ML-r²SCAN+rVV10 predicts that a Hf$_6$Pb$_2$Re(11$\bar{2}$0) slab [P$\bar{6}$2m] has a surface energy of 1.72 J/m². ML-r2SCAN gives Ca$_3$Ga$_{24}$Sc [Cmmm] a bulk modulus of 60 GPa.